Neural-network predictions for materials that may not exist (not first-principles results)

formula & method & remark & Young's modulus [GPa] \\
\hline
melt-quenched amorphous Sn–As–Sb–Se (21 at.% Sn, 52 at.% As, 5 at.% Sb and 22 at.% Se) & ML-r²SCAN+rVV10 & a learned potential made the glass & 32.0 \\
amorphous As18Ge8Si74 & ML-r²SCAN+rVV10 & a learned potential made the glass & 86 \\
melt-quenched amorphous hafnium gallium oxide (Ga/(Hf+Ga) = 0.36) & ML-r²SCAN+rVV10 & a learned potential made the glass & 137 \\
a-Nb–Hf–Zn (60 at.% Nb, 26 at.% Hf and 14 at.% Zn) & ML-r²SCAN & a learned potential made the glass; the modulus is about 15% above a fully relaxed glass's & 96 \\
melt-quenched amorphous hafnium tin zinc oxide (Sn/(Hf+Sn+Zn) = 0.21, Zn/(Hf+Sn+Zn) = 0.18) & ML-r²SCAN+rVV10 & a learned potential made the glass & 136 \\
melt-quenched amorphous aluminum hafnium silicon oxide (Hf/(Al+Hf+Si) = 0.34, Si/(Al+Hf+Si) = 0.24) & ML-r²SCAN+rVV10 & a learned potential made the glass & 124 \\
amorphous Mo34Ir66 & ML-r²SCAN & a learned potential made the glass; the modulus is about 15% above a fully relaxed glass's & 203 \\
amorphous Al49Si33B18 oxynitride with 7% N & ML-r²SCAN+rVV10 & a learned potential made the glass & 98 \\
melt-quenched amorphous calcium lanthanum tungsten oxide (La/(Ca+La+W) = 0.31, W/(Ca+La+W) = 0.19) & ML-r²SCAN+rVV10 & a learned potential made the glass & 69 \\
amorphous Al63Ge27P10 oxide & ML-r²SCAN+rVV10 & a learned potential made the glass & 114 \\
amorphous La72N28 at 2.386 g/cm³ & ML-r²SCAN+rVV10 & a learned potential made the glass & 49.8 \\
melt-quenched amorphous germanium aluminum silicon oxide (Al/(Ge+Al+Si) = 0.15, Si/(Ge+Al+Si) = 0.14) & ML-r²SCAN+rVV10 & a learned potential made the glass & 52.1 \\
melt-quenched amorphous Ge–As–Te–S (32 at.% Ge, 16 at.% As, 33 at.% Te and 19 at.% S) & ML-r²SCAN+rVV10 & a learned potential made the glass & 24.5 \\
melt-quenched amorphous Ge–As–Sb–Te (18 at.% Ge, 37 at.% As, 10 at.% Sb and 35 at.% Te) & ML-r²SCAN+rVV10 & a learned potential made the glass & 25.6 \\
melt-quenched amorphous tin titanium gallium zinc oxide (Ti/(Sn+Ti+Ga+Zn) = 0.25, Ga/(Sn+Ti+Ga+Zn) = 0.18, Zn/(Sn+Ti+Ga+Zn) = 0.14) & ML-r²SCAN+rVV10 & a learned potential made the glass & 122 \\
amorphous Zr6S51Ti43 & ML-r²SCAN+rVV10 & a learned potential made the glass & 107 \\
melt-quenched amorphous tin silicon tungsten lanthanum oxide (Si/(Sn+Si+W+La) = 0.19, W/(Sn+Si+W+La) = 0.19, La/(Sn+Si+W+La) = 0.09) & ML-r²SCAN+rVV10 & a learned potential made the glass & 84 \\
amorphous In57Si32Zn8Ga3 oxide & ML-r²SCAN+rVV10 & a learned potential made the glass & 92 \\
melt-quenched amorphous tantalum lanthanum germanium oxide (La/(Ta+La+Ge) = 0.33, Ge/(Ta+La+Ge) = 0.05) & ML-r²SCAN+rVV10 & a learned potential made the glass & 85 \\
melt-quenched amorphous zirconium lanthanum titanium oxide (La/(Zr+La+Ti) = 0.07, Ti/(Zr+La+Ti) = 0.06) & ML-r²SCAN+rVV10 & a learned potential made the glass & 134 \\
melt-quenched amorphous hafnium lanthanum zirconium bismuth oxide (La/(Hf+La+Zr+Bi) = 0.28, Zr/(Hf+La+Zr+Bi) = 0.27, Bi/(Hf+La+Zr+Bi) = 0.15) & ML-r²SCAN+rVV10 & a learned potential made the glass & 100 \\
melt-quenched amorphous indium magnesium tungsten oxide (Mg/(In+Mg+W) = 0.2, W/(In+Mg+W) = 0.04) & ML-r²SCAN+rVV10 & a learned potential made the glass & 109 \\
melt-quenched amorphous tellurium germanium oxide (Te0.65Ge0.35O2) & ML-r²SCAN+rVV10 & a learned potential made the glass & 49.6 \\
amorphous Fe69B23W8 & ML-r²SCAN & a learned potential made the glass; the modulus is about 15% above a fully relaxed glass's & 189 \\
melt-quenched amorphous aluminum silicon zinc oxide (Si/(Al+Si+Zn) = 0.23, Zn/(Al+Si+Zn) = 0.19) & ML-r²SCAN+rVV10 & a learned potential made the glass & 115 \\
amorphous Si69Zn16Mg10La5 oxide & ML-r²SCAN+rVV10 & a learned potential made the glass & 70 \\
amorphous Sn50In37Si7Sc6 oxide & ML-r²SCAN+rVV10 & a learned potential made the glass & 116 \\
melt-quenched amorphous hafnium niobium aluminum silicon oxide (Nb/(Hf+Nb+Al+Si) = 0.25, Al/(Hf+Nb+Al+Si) = 0.15, Si/(Hf+Nb+Al+Si) = 0.08) & ML-r²SCAN+rVV10 & a learned potential made the glass & 120 \\
melt-quenched amorphous niobium magnesium yttrium oxide (Mg/(Nb+Mg+Y) = 0.32, Y/(Nb+Mg+Y) = 0.18) & ML-r²SCAN+rVV10 & a learned potential made the glass & 99 \\
amorphous Sn58Ti42 oxide & ML-r²SCAN+rVV10 & a learned potential made the glass & 125 \\
melt-quenched amorphous Ga–In–As–Se (18 at.% Ga, 17 at.% In, 12 at.% As and 53 at.% Se) & ML-r²SCAN+rVV10 & a learned potential made the glass & 33.8 \\
amorphous Co76Zr24 oxynitride with 16% N & ML-r²SCAN+rVV10 & a learned potential made the glass & 115 \\